Machine-learning estimates, not calculations

- α-Al2O3, one Ti atom in place of a host Al atom directly beside one I atom in place of a host O atom: estimated HSE06 binding energy of the complex formed via I_O(+1) + Ti_Al(0) → I_O–Ti_Al(+1) 0.41 eV
- diamond cubic Si (space group Fd-3m), vanadium (V, which isn't a vacancy) on Si's site next to Zn on Si's site: estimated HSE06 binding energy (positive if they attract) (vanadium_Si(+1) + Zn_Si(-1) → vanadium_Si–Zn_Si(0)) 1.31 eV
- bixbyite Y2O3, complex of B in place of one Y atom and Si at an Y site: ML-estimated HSE06 energy lowering upon pairing, B_Y(0) + Si_Y(-1) → B_Y–Si_Y(-1) 1.19 eV
- monoclinic ZrO2, Sc-on-Zr substitution and the C-on-Zr substitution side by side: surrogate HSE06 binding energy for E_F pinned at mid-gap 0.29 eV